Values estimated by a neural network.

AlBSiON glass (30.4 at.% Al, 8.7 at.% B, 2.5 at.% Si, 47.9 at.% O and 10.5 at.% N) by ML-r²SCAN+rVV10 (remark: a learned potential made the glass) -> energy of formation from the elements -2.69 eV per atom
Be$_{4}$MgSrN$_{4}$ (No. 124) by ML-HSE06 hybrid DFT -> estimated energy gap 3.49 eV